Estimates, from a fitted model

For each compound: ML-estimated thermal conductivity [W/m·K]; ML-estimated incompressibility [GPa]; ML-estimated linear thermal expansion coefficient [10⁻⁶ K⁻¹]
monoclinic tellurium(IV) bromide (P2_1/c, no. 14), 0.54, 10, 35.7
Y3AlS6, 1.88, 75, 11.1
RbBi4Te6, 0.74, 31, 18.9
Cs3TbEuI2Br6, 0.52, 15, 28.5
Mg0.005Mn0.9603Fe0.02Ni0.0097CO3, 4.58, 110, 12.4
Nd0.25Ce0.75N, 5.2, 140, 10.3
Cs2Sn(HfSe3)2, 0.54, 28, 17.6
K4O6, 1.70, 31, 34.8